{"formula": "(010) Ni3Al2Si3 surface", "sg": "Pmmn", "xc": "ML-r2SCAN", "E_surf [J/m^2]": 1.60}
{"formula": "YMg3Pd", "sg": "P21/m", "xc": "ML-r2SCAN", "E_form [eV atom⁻¹]": -0.39}
{"formula": "amorphous Sb55Sn10Te35", "xc": "ML-r²SCAN+rVV10", "remark": "a learned potential made the glass", "elastic modulus (E) [GPa]": 27.2}
{"formula": "KInSi3O8", "sg": "P-1", "xc": "ML-r2SCAN", "remark": "without LO-TO splitting", "ω_max(Γ) [cm⁻¹]": 1161}
{"formula": "(101) Y5NiIr4 surface", "sg": "P4/mmm", "xc": "ML-r²SCAN+rVV10", "E_vac − EF [eV]": 3.29}
{"formula": "NiPt5Zn6", "sg": "P2/m", "xc": "ML-r2SCAN", "K0 [GPa]": 194}
{"formula": "CuAlCr4S8", "sg": "F-43m", "xc": "ML-r²SCAN+rVV10", "remark": "without LO-TO splitting", "ω_max(Γ) [cm⁻¹]": 431}
{"formula": "ZrGe2Mo5PtO18", "sg": "P42nm", "xc": "ML-r²SCAN+U", "mh [mₑ]": 5.6}
{"formula": "amorphous SiO2/HfO2 with an oxide layer of Ce, at 3.6×10¹⁴ cations/cm²", "xc": "ML-r2SCAN", "remark": "a learned potential made the glass; this method failed a lab check; the HfO2 is largely crystalline", "Vth change [V]": -0.486}
{"formula": "ScP in contact with AlN(0001)", "xc": "ML-r2SCAN", "interfacial energy [J/m^2]": 1.96}
{"formula": "single-layer MoTe2 supported on Pt(110)", "xc": "ML-r²SCAN+rVV10 with HSE06 band edges", "remark": "this method failed a lab check", "Ec − EF at the interface [eV]": 0.81}
{"formula": "Y2MoO6", "sg": "I41/acd", "case": "(112) surface", "xc": "ML-r2SCAN", "E_surf [J/m^2]": 0.83}
{"formula": "(100) Ga2LaN3 surface", "sg": "Cmc2_1", "case": "from the bulk band edges", "xc": "ML-r2SCAN", "IP [eV]": 4.01}
{"formula": "amorphous As17Ge11S72", "xc": "ML-r²SCAN+D3", "remark": "a learned potential made the glass", "predicted band gap excluding tail states [eV]": 2.32}
{"formula": "Ir(111)/HfGeO4(112) interface", "xc": "ML-r²SCAN+rVV10", "remark": "this method failed a lab check", "ideal work of separation [J/m^2]": 1.81}
{"formula": "TiAl(101) on YB6(111) (calcium hexaboride structure)", "xc": "ML-r²SCAN+rVV10", "remark": "this method failed a lab check", "ideal work of separation [J/m^2]": 2.68}
{"formula": "amorphous Si–Al–Nb–O–N (21.7 at.% Si, 12.6 at.% Al, 5.1 at.% Nb, 31.5 at.% O and 29.1 at.% N)", "xc": "ML-r²SCAN+rVV10", "remark": "a learned potential made the glass", "elastic modulus (E) [GPa]": 163}
{"formula": "CuAlS2(101) (I-42d)/BaSnO3(110) (Pm-3m) interface", "xc": "ML-r²SCAN+rVV10 with HSE06 band edges", "VBO (CuAlS2 − BaSnO3) [eV]": 2.32}
{"formula": "interface of In0.6875Al0.3125As0.6875Sb0.3125 with AlSb, (001) orientation, at the in-plane lattice constant of GaSb", "xc": "ML-HSE06 with spin–orbit coupling", "remark": "this method failed a lab check", "VBO (In0.6875Al0.3125As0.6875Sb0.3125 − AlSb) [eV]": -0.06}
{"formula": "bilayer of CrO2F2", "xc": "ML-r²SCAN+rVV10", "remark": "this method failed a lab check", "W_sep [J/m^2]": 0.248}
{"formula": "C8H8O4F2", "sg": "P-1", "xc": "ML-HSE06", "predicted energy band gap [eV]": 4.53}
{"formula": "(30-31) Sr2MgGeTe surface", "sg": "P6_3/mmc", "case": "from the bulk band edges", "xc": "ML-HSE06", "IP [eV]": 3.18}
{"formula": "(001) AgMnAsS3 surface", "sg": "P4_322", "case": "from the bulk band edges", "xc": "ML-r2SCAN", "IP [eV]": 5.55}
{"formula": "amorphous Si–Al–Hf–O–N (18.1 at.% Si, 17.3 at.% Al, 5.8 at.% Hf, 29.4 at.% O and 29.4 at.% N)", "xc": "ML-r²SCAN+rVV10", "remark": "a learned potential made the glass", "ΔEf [eV atom⁻¹]": -2.17}